Surrogate-model predictions

cubic scandium(III) oxide, lithium on the scandium site next to beryllium on the scandium site; ML-estimated HSE (remark: shallow levels aren't counted); transition level above valence band (-1/-3) 1.89 eV
m-hafnium dioxide, interstitial vanadium atom next to aluminum on the hafnium site; ML-HSE (remark: shallow levels aren't counted); transition level above valence band (+3/+2) 0.04 eV
zinc-blende ZnS (F-43m), interstitial fluorine atom next to lanthanum on the zinc site; ML-HSE (remark: shallow levels aren't counted); transition level above valence band (+1/0) 0.13 eV
alpha-aluminium oxide, interstitial sodium atom next to silicon on the oxygen site; ML-predicted HSE (remark: shallow levels aren't counted); transition level above valence band (+1/0) 3.82 eV
A-type lanthanum(III) oxide, carbon on the lanthanum site next to aluminum on the lanthanum site; ML-HSE; binding energy (positive if they attract) (Al_La(0) + C_La(-1) → Al_La–C_La(-1)) 0.62 eV
beta-gallia, interstitial carbon atom next to indium on the gallium site; ML-HSE; binding energy (positive if they attract) (Fermi level at the conduction band's bottom) 0.12 eV
low quartz (silicon dioxide), interstitial carbon atom next to carbon on the silicon site; ML-estimated HSE; binding energy (positive if they attract) (C_Si(0) + C_i(+1) → C_Si–C_i(+1)) 2.42 eV
alpha-quartz germanium oxide (P3121), zinc on the germanium site next to titanium on the germanium site; ML-estimated HSE; binding energy (positive if they attract) (Ti_Ge(0) + Zn_Ge(+1) → Ti_Ge–Zn_Ge(+1)) 0.62 eV
CuAu-type GaInAs2, zinc on the gallium site next to sodium on the indium site, ordered mixed crystal; ML-estimated HSE; binding energy (positive if they attract) (Na_In(0) + Zn_Ga(-1) + h⁺ → Na_In–Zn_Ga(0)) 0.22 eV
wurtzite ZnO (P63mc), As on Zn's site next to Na on Zn's site; estimated HSE (remark: shallow levels aren't counted); transition level below conduction band (+1/0) 0.64 eV
cubic Y2O3 (Ia-3), Ga on Y's site next to Ge on Y's site; estimated HSE; binding energy (positive if they attract) (Fermi level at mid-gap) 0.52 eV
4H-carborundum, interstitial vanadium atom next to a vacant carbon site; ML-estimated HSE (remark: shallow levels aren't counted); transition level above valence band (+2/+1) 0.87 eV
rutile stannic oxide, fluorine on the oxygen site next to carbon on the oxygen site; surrogate HSE (remark: shallow levels aren't counted); transition level above valence band (+7/+5) 0.83 eV
wurtzite AlN (P63mc), Ga on Al's site next to Te on N's site; ML-HSE; binding energy (positive if they attract) (between neutral defects) 0.43 eV
hafnium zirconate (Pc), zinc on the zirconium site next to phosphorus on the hafnium site, ordered mixed crystal; ML-HSE; binding energy (positive if they attract) (between neutral defects) 4.21 eV
diamond cubic Si (Fd-3m), S on Si's site next to interstitial vanadium (V, which isn't a vacancy); surrogate HSE; binding energy (positive if they attract) (between neutral defects) 1.65 eV